{"formula": "triclinic Sn14H12MnN2O4S", "sg": "#2", "xc": "ML-r2SCAN+rVV10", "d(log moment)/d(log volume)": 0.0}